Machine-learning estimates, not calculations

ML-predicted r²SCAN+rVV10 run on Pt3Sn(111)/Hf-ended HfB2(0001) (aluminium diboride type) (remark: this method has passed no lab check, and failed one on pairs that react) finished: work of separation = 5.07 J/m²
ML-predicted r²SCAN+rVV10 run on CuAu(101)/NbC(001) (rock salt type) (remark: this method has passed no lab check, and failed one on pairs that react) finished: work of separation = 1.95 J/m²
ML-predicted r²SCAN+rVV10 run on AlSb(100) (F-43m) on AlO2H(100) (Pnma) finished: work of separation = 0.62 J/m²
ML-predicted r²SCAN+rVV10 run on Sb(0001) (R-3m) on SiSe2(100) (Ibam) (remark: this method failed a lab check: work of separation) finished: work of separation = 0.18 J/m²